These calculated values have been blurred a little, so none is exact.

For the Ir host with Au solute at T = 800 K, we find the approximate r2SCAN E<sub>seg</sub>,min to be about -1.10 eV.
For Cu in Pt at 500 K, approximate r2SCAN gives the E<sub>seg</sub>,min as about -0.26 eV.
The E<sub>seg</sub>,min for La in hcp Co at 500 K, according to approximate r2SCAN, is -0.9 eV.
With approximate r2SCAN, the E<sub>seg</sub>,min for the Ti host with Na solute at T = 800 K is -0.31 eV.
As for the Rh host with Zn solute at T = 450 K, the E<sub>seg</sub>,min with approximate r2SCAN comes out at about -0.18 eV.
The approximate r2SCAN value of the E<sub>seg</sub>,min for the Ni host with Y solute at T = 550 K is -1.76 eV.
With exchange and correlation described by approximate r2SCAN, the E<sub>seg</sub>,min for the Pt host with Zn solute at T = 650 K is -0.14 eV.
[approximate r2SCAN] The E<sub>seg</sub>,min for the Mo host with Pb solute at T = 650 K is about -1.7 eV.
For Te in Au at 700 K, the E<sub>seg</sub>,min at the approximate r2SCAN level of theory is -0.68 eV.
The value we adopt for the approximate r2SCAN E<sub>seg</sub>,min of the Ni host with Pb solute at T = 900 K is -1.6 eV.
If you need the E<sub>seg</sub>,min for the Ru host with Rh solute at T = 900 K, approximate r2SCAN gives about -0.1 eV.
The short answer is that the approximate r2SCAN E<sub>seg</sub>,min for vanadium in an hcp Co matrix (T = 850 K) is about -0.06 eV.
For Te in Rh at 700 K, the approximate r2SCAN E<sub>seg</sub>,min is about -1.27 eV.
Within approximate r2SCAN, the E<sub>seg</sub>,min for N in Mo at 750 K comes to -2.4 eV.
